Estimated by a model fitted to DFT

Task: estimate the estimated HSE06 result for a complex of the Ca-on-Ge substitution and Sb substituting for Ge at nearest-neighbour separation in tetragonal GeO2.
Answer: binding energy evaluated at the valence band's top -0.11 eV

Task: estimate the surrogate HSE06 result for the As_Hf substitutional defect directly beside the Ni interstitial in o-HfO2 (Pca21).
Answer: binding energy associated with As_Hf(-1) + Ni_i(+1) → As_Hf–Ni_i(0) 1.14 eV

Q: What does ML-predicted HSE06 give for an interstitial Be atom in the first coordination shell of a single Ge atom replacing Al in α-Al2O3?
A: The E_B (neutral) is 2.16 eV.

Task: estimate the ML-HSE06 result for a nearest-neighbor pair of interstitial Cl and substitutional Ge on the C sublattice in C (Fd-3m).
Answer: binding energy (positive if they attract) (Ge_C(0) + Cl_i(-1) → Ge_C–Cl_i(-1)) 0.51 eV

Q: What does surrogate HSE06 give for a complex of substitutional fluorine on the silicon sublattice and tellurium in place of one silicon atom in diamond cubic Si (Fd-3m)?
A: The binding energy of the +1 complex is 2.57 eV.

Task: estimate the ML-predicted hybrid DFT (HSE06) result for a pair made of the vanadium interstitial and an In-for-Sn substitution in rutile tin dioxide (P42/mnm).
Answer: binding energy of the complex for In_Sn[−1] + vanadium_i[+1] -> (In_Sn–vanadium_i)[0] (positive = bound) 0.85 eV

Q: What does surrogate HSE06 give for O at a site normally held by C in the first coordination shell of the N-on-Si substitution in 4H-SiC?
A: The binding energy (positive if they attract) (N_Si(-1) + O_C(0) → N_Si–O_C(-1)) is 2.67 eV.

Task: estimate the ML-predicted HSE06 result for the Sr_Ga substitutional defect immediately neighbouring substitutional Li on the Ga site in wurtzite GaN.
Answer: binding energy (positive if they attract) (Li_Ga(-1) + Sr_Ga(-1) → Li_Ga–Sr_Ga(-2)) 0.3 eV

Q: What does surrogate HSE06 give for interstitial Li next to an O interstitial in beta-Ga2O3 (C2/m)?
A: The binding energy (positive if they attract) (Li_i(+1) + O_i(-2) → Li_i–O_i(-1)) is 1.68 eV.

Q: What does ML-predicted HSE06 give for a nearest-neighbor pair of a Zn_Al substitution and substitutional tin on the aluminum sublattice in wurtzite AlN?
A: The energy released by the reaction Sn_Al(+1) + Zn_Al(0) → Sn_Al–Zn_Al(+1) is 0.1 eV.

Task: estimate the ML-predicted HSE06 result for a Cr interstitial next to an extra, interstitial H atom in α-quartz SiO2.
Answer: fixed-charge binding energy for Cr_i(+1) + H_i(+1) → Cr_i–H_i(+2) -0.96 eV

Task: estimate the surrogate HSE06 result for an O atom occupying a P site beside Ba substituting for In in zinc-blende InP.
Answer: energy lowering upon pairing, Ba_In(-1) + O_P(+1) → Ba_In–O_P(0) 1.47 eV

Task: estimate the ML-HSE06 result for sodium in place of one lanthanum atom next to a zinc atom occupying a lanthanum site in hexagonal La2O3.
Answer: binding energy (Fermi level at the conduction band's bottom) -0.47 eV

Task: estimate the estimated HSE06 result for the Ti-on-W substitution next to substitutional Mo on the W site in 2H-WS2 (P63/mmc).
Answer: reaction energy gain for Mo_W(0) + Ti_W(0) → Mo_W–Ti_W(0) -0.13 eV

Q: What does surrogate HSE06 give for the Ga_Si-S_Ge pair in zinc-blende SiGe (F-43m) (an ordered alloy)?
A: The fixed-charge binding energy for Ga_Si(-1) + S_Ge(0) → Ga_Si–S_Ge(-1) is 0.6 eV.

Q: What does ML-predicted HSE06 give for the Re_W-Co_i complex in bulk 2H-WSe2?
A: The binding energy of the neutral pair is 0.5 eV.